- Ti5ZnB8 (P-6m2), (10-12) surface: ML-r²SCAN surface energy 2.9 J/m2
- monoclinic KOTl(310) slab (C2/m): ML-r²SCAN surface energy 0.2 J/m2
- cubic Os4Sc3Sn(321) slab (Im-3m): ML-r²SCAN surface energy 2.1 J/m2
- Ba2Ni3 (P-3m1), (01-13) surface: ML-r²SCAN surface energy 0.5 J/m2